Surrogate-model predictions

Crystal & Space group & System & Method & Result \\
\hline
CuAu-type InGaAs$_2$ & - & complex of a Ca atom occupying an In lattice site and an I atom occupying an As lattice site (CaIn–IAs), ordered alloy structure & ML-estimated HSE06 & association energy for $\mathrm{Ca_{In}}^{-}$ + $\mathrm{I_{As}}^{2+}$ ⇌ ($\mathrm{Ca_{In}}$-$\mathrm{I_{As}}$)$^{+}$ (positive means attraction) 0.78 eV \\
h-BN & - & C on N's site next to Cu on B's site & estimated HSE06 & association energy for $\mathrm{C_{N}}^{-}$ + $\mathrm{Cu_{B}}^{2-}$ ⇌ ($\mathrm{C_{N}}$-$\mathrm{Cu_{B}}$)$^{3-}$ (positive means attraction) -1.89 eV \\
beta-gallium oxide & C2/m & complex of a N atom occupying an O lattice site and interstitial F ($\mathrm{N_{O}}$–$\mathrm{F_{i}}$) & ML-predicted HSE06 & association energy for $\mathrm{N_{O}}^{0}$ + $\mathrm{F_{i}}^{-}$ ⇌ ($\mathrm{N_{O}}$-$\mathrm{F_{i}}$)$^{-}$ (positive means attraction) 0.14 eV \\
monoclinic hafnium oxide & P2$_1$/c & complex of a C atom occupying a Hf lattice site and a S atom occupying an O lattice site (CHf–SO) & surrogate HSE06 & association energy for $\mathrm{C_{Hf}}^{0}$ + $\mathrm{S_{O}}^{4+}$ ⇌ ($\mathrm{C_{Hf}}$-$\mathrm{S_{O}}$)$^{4+}$ (positive means attraction) 4.33 eV \\